Estimates from a network trained on simulations for known or invented materials (not first-principles results).

We ran ML-r2SCAN+rVV10 on Cmcm ZrSi2(021) on I4/mcm Hf2Si(001), fit 2 (remark: this method failed a lab check) and found that its work of separation is 3.90 J m-2.
When K7Ge4Te5 (Pm) is calculated with ML-r²SCAN, the enthalpy of formation is -0.80 eV atom⁻¹.
We ran ML-r2SCAN on a learned potential's paths on Ba migration by the vacancy mechanism in BaMnRhO6 (P312) (charge: 2, path: the easiest) and found that its E_m is 1.79 eV.
We ran ML-r2SCAN+rVV10 on a-(HfO2)0.618(Y2O3)0.124(ZrO2)0.135(SiO2)0.124 (remark: a learned potential made the glass) and found that its Young's modulus (Y) is 131 GPa.
When MnV2Te8Pd12Rh5 (Immm) is calculated with ML-r²SCAN, the ħω_p is 2.38 eV.
We ran ML-r2SCAN with HSE06 band edges on a RhSn contact to Si(001), with Pt segregated at the interface (remark: this method failed a lab check) and found that its E_c − E_F at the interface is 0.69 eV.
When a monoclinic MoO2(10-1)/NaCl(100) stack is calculated with ML-r2SCAN+rVV10 with HSE06 band edges (remark: this method failed a lab check), the E_c − E_F at the interface is 3.90 eV.
When Pm-3m BaZrO3(100) on P212121 BaSiO3(001) is calculated with ML-r2SCAN+rVV10 (remark: this method failed a lab check), the work of separation is 1.34 J m-2.
We ran ML-HSE06 with spin–orbit coupling on the interface of In0.8125Ga0.1875As0.625P0.375 with InP0.5As0.5 on a (110) GaAs substrate (remark: this method failed a lab check) and found that its valence band offset of the first layer with respect to the second layer is 0.01 eV.
We ran ML-HSE06 with spin–orbit coupling on InP/In0.375Al0.625As0.25Sb0.75 on InP(110) (remark: this method failed a lab check) and found that its conduction band offset of the second layer with respect to the first layer is 0.50 eV.
We ran an ML model of the study of adsorption in HSE06+D4 (starting from r2SCAN's structures) on the (130) facet of CaFe2S4 (calcium iron sulfide) (Cmcm) and found that its ΔE_ads(OH) at the HSE06-D4 level is 0.69 eV.
When Immm K2PtS2(011) on P42/mnm SnO2(110), fit 2 is calculated with ML-r2SCAN+rVV10 with HSE06 band edges, the valence band offset of the film with respect to the substrate is 2.88 eV.